These calculated values have been blurred a little, so none is exact

Crystal  System  Method  E(-2/-3) - E_VBM [eV]
baddeleyite-type hafnium oxide  defect pair of a niobium dopant on a hafnium site and a barium dopant on a hafnium site  approximate HSE06  5.09